ML estimates (not calculations):

ML-HSE06 + SOC run on In0.125Ga0.875N/In0.3125Al0.5625Ga0.125N on GaN(0001) finished: estimated band gap of In₀.₁₂₅Ga₀.₈₇₅N = 2.69 eV
ML-DFT (r2SCAN) run on Cr₃In₉GaPd₉Au₂ [Pm, #6] finished: r.m.s. Fermi speed = 5.60 ×10⁵ m/s